Surrogate-model predictions

According to surrogate r²SCAN+rVV10, the potassium iodide (100) (Fm-3m)/aluminum nitride (10-10) (P63mc) interface has a work of separation of 0.8 J/m².

According to surrogate r²SCAN+rVV10, the SrGa4(101) (I4/mmm)/LaGa2(10-11) (P6/mmm) interface has a work of separation of 2.1 J/m².

According to surrogate r²SCAN+rVV10, the zinc telluride (110) (F-43m)/CuRhO2(10-14) (R-3m) interface has a work of separation of 1.1 J/m².

At the surrogate r²SCAN+rVV10 level, the neodymium(0001) (P63/mmc)/tungsten disulfide (0001) (P63/mmc) interface (remark: this method failed a lab check: work of separation) shows a work of separation of 1.1 J/m².

According to surrogate r²SCAN+rVV10, the PdCu3(100) (Pm-3m)/tantalum(110) (Im-3m) interface has a work of separation of 4.4 J/m².

According to surrogate r²SCAN+rVV10, Pm-3m FeRh(111) on Fm-3m Al(100) has a work of separation of 3.8 J/m².

According to surrogate r²SCAN+rVV10, P2/c YTaO4(010) on Fm-3m KI(110) has a work of separation of 0.3 J/m².

According to surrogate r²SCAN+rVV10, the potassium hexachloroplatinate (100) (Fm-3m)/strontium fluoride (111) (Fm-3m) interface has a work of separation of 0.2 J/m².

According to surrogate r²SCAN+rVV10, the tantalum carbide (100) (Fm-3m)/thallium hexachloroplatinate (100) (Fm-3m) interface (remark: this method failed a lab check: work of separation) has a work of separation of 0.6 J/m².

At the surrogate r²SCAN+rVV10 level, the BaAl2Te4(100) (P4/nbm)/barium hydride (001) (Pnma) interface shows a work of separation of 0.2 J/m².

At the surrogate r²SCAN+rVV10 level, the beryllium(10-11) (P63/mmc)/zirconium disilicide (001) (Cmcm) interface shows a work of separation of 2.5 J/m².

At the surrogate r²SCAN+rVV10 level, the SrTl(110) (Pm-3m)/tin dioxide (100) (P42/mnm) interface (remark: this method failed a lab check: work of separation) shows a work of separation of 2.2 J/m².

At the surrogate r²SCAN+rVV10 level, the NaInSe2(10-11) (R-3m)/indium monoselenide (0001) (P63/mmc) interface shows a work of separation of 0.2 J/m².

At the surrogate r²SCAN+rVV10 level, the HgCdO2(100) (C2/m)/iron diselenide (010) (Pnnm) interface shows a work of separation of 0.8 J/m².

At the surrogate r²SCAN+rVV10 level, the ruthenium aluminide (110)–TiO2-terminated cubic perovskite-structured barium titanate (001) interface (remark: this method failed a lab check: a work of adhesion's change between two substrates) shows a work of separation of 2 J/m².

At the surrogate r²SCAN+rVV10 level, the zirconium dodecaboride (110) (Fm-3m)/HfMo2(110) (Fd-3m) interface shows a work of separation of 6.1 J/m².

At the surrogate r²SCAN+rVV10 level, the PrPt2(100) (Fd-3m)/tin monoxide (001) (P4/nmm) interface (remark: this method failed a lab check: work of separation) shows a work of separation of 1.5 J/m².

According to surrogate r²SCAN+rVV10, the potassium(110)–wurtzite-structured gallium nitride (11−20) interface (remark: this method failed its lab check) has a work of separation of 0.8 J/m².

According to surrogate r²SCAN+rVV10, R-3c Al2O3(0001) on F-43m InSb(111)B has a work of separation of 1.2 J/m².

According to surrogate r²SCAN+rVV10, the CoSn(10-10) (P6/mmm)/zinc oxide (10-10) (P63mc) interface (remark: this method failed a lab check: work of separation) has a work of separation of 1.5 J/m².

According to surrogate r²SCAN+rVV10, the titanium nitride (100) (Fm-3m)/dysprosium(10-11) (P63/mmc) interface has a work of separation of 2.3 J/m².

According to surrogate r²SCAN+rVV10, the hafnium oxide (101) (P42/nmc)/zirconium disulfide (0001) (P-3m1) interface has a work of separation of 0.5 J/m².

According to surrogate r²SCAN+rVV10, Sc(0001) on HfN(001) (rock salt structure) (remark: this method has passed no lab check, and failed one on pairs that react) has a work of separation of 2.8 J/m².

According to surrogate r²SCAN+rVV10, the platinum digermanide (010) (Pnnm)/cobalt aluminate (100) (Fd-3m) interface (remark: this method failed a lab check: work of separation) has a work of separation of 1.7 J/m².